Properties predicted by machine learning for possibly hypothetical materials (not simulated directly)

| Crystal | Symmetry | Method | Remark | Highest zone-center phonon frequency [cm-1] |
|---|---|---|---|---|
| cesium yttrium bismuth sulfide Cs3YBi2S6 | C2/m | ML-r²SCAN+rVV10 | without LO-TO splitting | 274 |
| Ga2SbP | P-4m2 | ML-HSEsol | without LO-TO splitting | 334 |
| LaGa(BO3)2 | R-3 | ML-r²SCANh | without LO-TO splitting | 1264 |
| copper iron oxide Cu3Fe2O6 | Im-3m | ML-PBEsol+U | without LO-TO splitting | 640 |
| Sc2S3 | C2/m | ML-r²SCAN | without LO-TO splitting | 365 |
| potassium sodium molybdenum oxide K3NaMo2O8 | P-1 | ML-r²SCAN | without LO-TO splitting | 920 |
| Ag2O3 (silver(III) oxide) | I41md | ML-r²SCAN | without LO-TO splitting | 617 |
| KNdTe2 | R-3m | ML-r²SCAN+rVV10 | without LO-TO splitting | 150 |